Estimated by a model fitted to DFT

estimated HSE06 predicts that the W_Hf-Mn_i complex in HfO2 (Pca21) (remark: shallow levels aren't counted) has a location of ε(-4/-5) above the valence band edge of 5.61 eV.
ML-HSE06 predicts that Y on Mo's site next to interstitial Li in bulk 2H-MoS2 (remark: shallow levels aren't counted) has a 0/-1 level, VBM-referenced of 0.3 eV.
estimated HSE06 gives the nearest-neighbour configuration of the H_i defect and Se on the O sublattice in rhombohedral LaAlO3 (remark: shallow levels aren't counted) a transition level above valence band (+5/+3) of 0.49 eV.
surrogate HSE06 predicts that the Cr_i-Fe_i complex in 4H-SiC (P63mc) (remark: shallow levels aren't counted) has a transition level above valence band (0/-1) of 3.09 eV.
ML-predicted HSE06 gives the V_Si-Cr_i complex in diamond cubic Si (Fd-3m) (remark: shallow levels aren't counted) a (+1/0) level measured from the valence band maximum of 0.27 eV.
surrogate HSE06 gives one S atom in place of a host As atom and interstitial Li side by side in zinc-blende GaAs (F-43m) (remark: shallow levels aren't counted) a E(+2/0) − E_VBM of 1.14 eV.
ML-predicted HSE06 gives the Zr_Ga substitutional defect immediately neighbouring one Cu atom in an interstitial position in β-Ga2O3 (remark: shallow levels aren't counted) a transition level above valence band (+2/0) of 3.59 eV.
surrogate HSE06 predicts that S on N's site next to interstitial K in cubic BN (remark: shallow levels aren't counted) has a transition level above valence band (+2/0) of 5.37 eV.
ML-estimated HSE06 predicts that the first-neighbour pair formed by the Nb_Al substitutional defect and a single C atom replacing Al in θ-Al2O3 (remark: shallow levels aren't counted) has a +1/0 charge-state transition energy above the VBM of 4.19 eV.
ML-estimated HSE06 gives the 1NN complex of Be on the Si sublattice with P substituting for Si in quartz (SiO2) (P3221) (remark: shallow levels aren't counted) a E(0/-1) − E_VBM of 2.08 eV.
ML-estimated HSE06 predicts that one F atom in an interstitial position next to a single Ba atom replacing Zr in monoclinic ZrO2 (P21/c) (remark: shallow levels aren't counted) has a -1/-3 ionization level above the VBM of 2.28 eV.
ML-predicted HSE06 gives a complex of Sn substituting for Ga and a Ni_i interstitial in wurtzite GaN (remark: shallow levels aren't counted) a +2/+1 level relative to the VBM of 1.21 eV.
surrogate HSE06 predicts that the Na_Al-Y_Al pair in wurtzite AlN (remark: shallow levels aren't counted) has a transition level above valence band (0/-1) of 1.28 eV.
estimated HSE06 predicts that one Co atom in an interstitial position adjacent to a single H interstitial in cubic diamond (C) (remark: shallow levels aren't counted) has a transition level for +2/+1 relative to the VBM of 0.02 eV.